| Crystal | Space group | Case | Theory | Remark | Result |
|---|---|---|---|---|---|
| Nb3TaLi4O12 | R3 | Mo substituting for Ta (MoTa) | ML-hybrid DFT (HSE06) | further charges may be stable | (0/+1) CTL above the VBM 3.8 eV |
| CdCuGe2O6 | C2/c | 300 K | ML-DFT (r2SCAN) | - | kL (no isotope scattering) 4 W/m·K |
| Cu2BaS2Se6 | P-1 | - | ML-r2SCAN+rVV10 | - | hole effective mass 1.2 m_0 |
| SnZrSe3 | Pnma | neutral Se monovacancy (VSe), in the selenium-rich limit | ML-r2SCAN+rVV10 | - | formation energy 2.7 eV |
| Sb2Te3 monolayer in contact with TiSe2 | - | - | ML-r2SCAN+rVV10 | - | unrelaxed work of separation W_sep 0.3 J m-2 |
| Zn2S3 | I41/amd | (112) surface | ML-DFT (r2SCAN) | - | ionisation energy 5.5 eV |
| amorphous silicon scandium niobium oxide (Si0.52Sc0.32Nb0.16O1.92) | - | - | ML-DFT (r2SCAN) | a learned potential made the glass | static relative permittivity 9 |
| Pt9La2Ba | P6/mmm | - | ML-DFT (r2SCAN) | - | bulk modulus B 153 GPa |